Ca1 O4 Sm2 (Pnma) has an ML-estimated band-gap energy that is 5.25 electron volts.

C6 O10 Sr1 datasheet
ML-estimated band-gap energy (typ.): 4.65 electronvolts

Gd₂S₂.₉₁O₀.₀₉ — ML-estimated fundamental band gap: 2.4 electron volts